Predictions of a model fitted to DFT for possibly hypothetical materials:

We ran ML-r²SCAN on amorphous La-Si-O-N (cation ratio La:Si = 65:35, N/(N+O) = 0.26) (remark: a learned potential made the glass) and found that its energy of formation is -2.89 eV per atom. We ran ML-r2SCAN+D3 on amorphous Si–As–Te–Se (21 at.% Si, 27 at.% As, 38 at.% Te and 14 at.% Se) (remark: a learned potential made the glass) and found that its energy of formation is 0.00 eV per atom.